a film of γ-Bi$_{2}$MoO$_{6}$(110) on tetragonal InGaP$_{2}$(100) [zincblende (110)] was studied in ML-r2SCAN+rVV10 with HSE06 band edges, where its VBO (Bi$_{2}$MoO$_{6}$ relative to InGaP$_{2}$) equals -2.31 eV.
Within ML-r2SCAN+rVV10 with HSE06 band edges, a film of cubic SrF$_{2}$(111) on GaSe(0001) [P6$_{3}$/mmc] is found to have a VBO (SrF$_{2}$ relative to GaSe) of -3.90 eV.
P63/mmc YSF(10-10) on P-3m1 SrZn2P2(10-11) was studied in ML-r2SCAN+rVV10 with HSE06 band edges, where its VBO (YSF relative to SrZn$_{2}$P$_{2}$) equals -2.80 eV.
Within ML-r2SCAN+rVV10 with HSE06 band edges, a film of orthorhombic La$_{3}$TaO$_{7}$(100) on trigonal ZrSe$_{2}$(0001) is found to have a VBO (La$_{3}$TaO$_{7}$ relative to ZrSe$_{2}$) of 0.02 eV.
Within ML-r2SCAN+rVV10 with HSE06 band edges, a film of cubic RbH(100) on hexagonal CdSe(10$\bar{1}$0), lattice match 2 is found to have a VBO (RbH relative to CdSe) of -0.50 eV.
F-43m BP(110) on R-3m Cs2O(0001) was studied in ML-r2SCAN+rVV10 with HSE06 band edges, where its VBO (BP relative to Cs$_{2}$O) equals -0.56 eV.
P21/m Bi2In4S9(100) on Fm-3m CrN(100) was studied in ML-r2SCAN+rVV10 with HSE06 band edges, where its VBO (Bi$_{2}$In$_{4}$S$_{9}$ relative to CrN) equals -1.44 eV.
Within ML-r2SCAN+rVV10 with HSE06 band edges, a film of tetragonal Ga$_{2}$AsP(100) [zincblende (110)] on cubic InP(110), lattice match 3 is found to have a VBO (Ga$_{2}$AsP relative to InP) of 0.33 eV.
Within ML-r2SCAN+rVV10 with HSE06 band edges, R-3c Al2O3(0001) on P2/c ScTaO4(110), fit 2 is found to have a VBO (Al$_{2}$O$_{3}$ relative to ScTaO$_{4}$) of 0.22 eV.
Within ML-r2SCAN+rVV10 with HSE06 band edges, a film of TiO$_{2}$(101) [I4$_{1}$/amd] on orthorhombic SrN$_{6}$(011) is found to have a VBO (TiO$_{2}$ relative to SrN$_{6}$) of -0.88 eV.
a film of monoclinic La$_{2}$Si$_{2}$O$_{7}$(011) on monoclinic As$_{2}$Te$_{3}$(001) was studied in ML-r2SCAN+rVV10 with HSE06 band edges, where its VBO (La$_{2}$Si$_{2}$O$_{7}$ relative to As$_{2}$Te$_{3}$) equals -2.03 eV.
a film of trigonal SrMg$_{2}$As$_{2}$(0001) on rock-salt LiI(110) was studied in ML-r2SCAN+rVV10 with HSE06 band edges, where its VBO (SrMg$_{2}$As$_{2}$ relative to LiI) equals 1.95 eV.
Fm-3m K2SnCl6(100) on I4/mmm Ba2SnO4(001) was studied in ML-r2SCAN+rVV10 with HSE06 band edges, where its VBO (K$_{2}$SnCl$_{6}$ relative to Ba$_{2}$SnO$_{4}$) equals -1.92 eV.
a film of cubic BaSnO$_{3}$(100) on c-BN(110), lattice match 2 was studied in ML-r2SCAN+rVV10 with HSE06 band edges, where its VBO (BaSnO$_{3}$ relative to BN) equals -0.72 eV.
Within ML-r2SCAN+rVV10 with HSE06 band edges, a film of rhombohedral KPrO$_{2}$(0001) on cubic GaAs(110) (remark: 4f levels left out) is found to have a VBO (KPrO$_{2}$ relative to GaAs) of 0.53 eV.
a film of rock-salt LiF(100) on defect chalcopyrite ZnAl$_{2}$Se$_{4}$(100) was studied in ML-r2SCAN+rVV10 with HSE06 band edges, where its VBO (LiF relative to ZnAl$_{2}$Se$_{4}$) equals -1.94 eV.
a film of orthorhombic NdRhO$_{3}$(100) on cubic SrTiO$_{3}$(100) was studied in ML-r2SCAN+rVV10 with HSE06 band edges (remark: 4f levels left out), where its VBO (NdRhO$_{3}$ relative to SrTiO$_{3}$) equals 1.12 eV.
Within ML-r2SCAN+rVV10 with HSE06 band edges, a film of cubic ZrOS(110) on cubic PbSe(100) is found to have a VBO (ZrOS relative to PbSe) of -2.04 eV.
Pm-3m Ca3PN(110) on Pnma Sb2Se3(101) was studied in ML-r2SCAN+rVV10 with HSE06 band edges, where its VBO (Ca$_{3}$PN relative to Sb$_{2}$Se$_{3}$) equals 1.09 eV.
P63/mmc MoTe2(0001) on Fm-3m MgS(100) was studied in ML-r2SCAN+rVV10 with HSE06 band edges, where its VBO (MoTe$_{2}$ relative to MgS) equals 0.80 eV.
Within ML-r2SCAN+rVV10 with HSE06 band edges, a film of cubic NaBr(100) on tetragonal Sr$_{4}$P$_{2}$O(101) is found to have a VBO (NaBr relative to Sr$_{4}$P$_{2}$O) of -3.24 eV.
a film of cubic Rb$_{2}$TeCl$_{6}$(110) on trigonal PtS$_{2}$(0001) was studied in ML-r2SCAN+rVV10 with HSE06 band edges, where its VBO (Rb$_{2}$TeCl$_{6}$ relative to PtS$_{2}$) equals -1.12 eV.
R-3m YOF(0001) on I-42d CuInS2(101) was studied in ML-r2SCAN+rVV10 with HSE06 band edges, where its VBO (YOF relative to CuInS$_{2}$) equals -2.25 eV.
P-3m1 La2O2Se(0001) on Fmmm Cs2P3(111), fit 2 was studied in ML-r2SCAN+rVV10 with HSE06 band edges, where its VBO (La$_{2}$O$_{2}$Se relative to Cs$_{2}$P$_{3}$) equals -1.25 eV.
a film of tetragonal ScPO$_{4}$(110) on hexagonal MoSe$_{2}$(0001) was studied in ML-r2SCAN+rVV10 with HSE06 band edges, where its VBO (ScPO$_{4}$ relative to MoSe$_{2}$) equals -4.04 eV.
Within ML-r2SCAN+rVV10 with HSE06 band edges, a film of perovskite YCrO$_{3}$(100) on rhombohedral Al$_{2}$O$_{3}$(01$\bar{1}$2) is found to have a VBO (YCrO$_{3}$ relative to Al$_{2}$O$_{3}$) of 0.89 eV.
Within ML-r2SCAN+rVV10 with HSE06 band edges, a film of cubic CeO$_{2}$(110) on orthorhombic YBO$_{3}$(100) is found to have a VBO (CeO$_{2}$ relative to YBO$_{3}$) of 0.11 eV.
Within ML-r2SCAN+rVV10 with HSE06 band edges, a film of rock-salt LiF(100) on orthorhombic AlGaN$_{2}$(010) [wurtzite (10-10)] is found to have a VBO (LiF relative to AlGaN$_{2}$) of -4.09 eV.
Ag2BaSnSe4(001) [I222] deposited on MoSe2(0001) [P63/mmc] was studied in ML-r2SCAN+rVV10 with HSE06 band edges, where its VBO (Ag$_{2}$BaSnSe$_{4}$ relative to MoSe$_{2}$) equals 0.58 eV.
a film of ε-GaSe(0001) on rhombohedral KErS$_{2}$(0001) was studied in ML-r2SCAN+rVV10 with HSE06 band edges (remark: 4f levels left out), where its VBO (GaSe relative to KErS$_{2}$) equals -1.39 eV.
Within ML-r2SCAN+rVV10 with HSE06 band edges, a film of cubic FeSi(100) on trigonal CaMg$_{2}$As$_{2}$(0001) is found to have a VBO (FeSi relative to CaMg$_{2}$As$_{2}$) of 0.04 eV.
a film of rock-salt NaI(100) on anti-bixbyite Mg$_{3}$P$_{2}$(110) was studied in ML-r2SCAN+rVV10 with HSE06 band edges, where its VBO (NaI relative to Mg$_{3}$P$_{2}$) equals -1.48 eV.